Ag<sub>3</sub>S<sub>4</sub>Sb in I-42m by ML-r2SCAN meta-GGA => ion-clamped dielectric constant (r²SCAN) 8.5
GeO<sub>5</sub>Sc<sub>2</sub> in P-1 by ML-HSE06 hybrid DFT => optical permittivity ε<sub>opt</sub> 3.63
CaGe<sub>2</sub>MgO<sub>6</sub> in P321 by ML-HSE06 hybrid DFT => optical permittivity ε<sub>opt</sub> 3.08
SO3 in Pnma by ML-HSE06 hybrid DFT => optical permittivity ε<sub>opt</sub> 2.39
BaSr₂CaPb₂O₉ in No. 31 by ML-HSE06, on the structure from r2SCAN+U => optical permittivity ε<sub>opt</sub> 4.40
K2NbO2F3 in Pnma by ML-HSE06 hybrid DFT => optical permittivity ε<sub>opt</sub> 2.51
BaO<sub>12</sub>Sr<sub>3</sub>Zr<sub>4</sub> in P4/mmm by ML-r2SCANh => optical permittivity ε<sub>opt</sub> 4.10
AlCrLaO<sub>6</sub> in P2<sub>1</sub> by ML-r2SCAN meta-GGA => optical permittivity ε<sub>opt</sub> 4.17